Learned estimates of DFT results

Formula & Method & Remark & Conduction band offset of Al$_{0.625}$Ga$_{0.375}$As with respect to Zn$_{0.5625}$Cd$_{0.4375}$Se [eV] \\
\hline
junction between Cd$_{0.4375}$Zn$_{0.5625}$Se and Ga$_{0.375}$Al$_{0.625}$As, strained to Al$_{0.5}$Ga$_{0.5}$P (110) & ML-HSE06 + spin-orbit coupling & this method failed a lab check & 0.35 \\